## junction between β-Al<sub>0.25</sub>In<sub>0.5</sub>Ga<sub>1.25</sub>O<sub>3</sub> and β-Ga<sub>1.25</sub>Al<sub>0.75</sub>O<sub>3</sub>, (010) orientation, at the in-plane lattice constant of β-Ga<sub>2</sub>O<sub>3</sub>
an ML model of a dielectric-dependent hybrid+SOC results
remark: this method failed a lab check
hole barrier from the first layer into the second: 0.1 eV

## Br<sub>8</sub>Li<sub>2</sub>NaNp in P-1
ML-r2SCAN+rVV10 results
estimated band gap: 0.6 eV